Surrogate-model predictions

| crystal | functional | remark | result |
|---|---|---|---|
| tetragonal InGaAs2(100) [zincblende (110)]/monoclinic AlWO4(20-1) | estimated r²SCAN+rVV10 | - | separation work 0.47 J m-2 |
| bcc chromium(100)/antifluorite diiridium phosphide (110) | estimated r²SCAN+rVV10 | - | separation work 4.03 J m-2 |
| trigonal tantalum hemicarbide (0001)/tetragonal cobalt distannide (100) | estimated r²SCAN+rVV10 | - | separation work 3.15 J m-2 |
| rhombohedral PdCoO2(01-12)/orthorhombic molybdenum trioxide (100) | estimated r²SCAN+rVV10 | this method failed a lab check: work of separation | separation work 0.72 J m-2 |
| tetragonal tin(101)/cubic ScNiSb(110) | estimated r²SCAN+rVV10 | this method failed a lab check: work of separation | separation work 1.54 J m-2 |
| palladium(001)/V-ended trivanadium silicide (111) (A15 type) | estimated r²SCAN+rVV10 | this method has passed no lab check, and failed one on pairs that react | ideal work of separation (W_sep) 4.68 J m-2 |
| orthorhombic chrome carbide (101)/ε-GaSe(0001) | estimated r²SCAN+rVV10 | this method failed a lab check: work of separation | separation work 0.83 J m-2 |
| tetragonal boron arsenate (100)/cubic cadmium telluride (110) | estimated r²SCAN+rVV10 | - | separation work 0.41 J m-2 |